- Tl3CeF6 in P-3: ML-r²SCAN+U shear modulus 9.2 GPa
- La6TiFe2Pt in R3: ML-r2SCAN shear modulus 11.6 GPa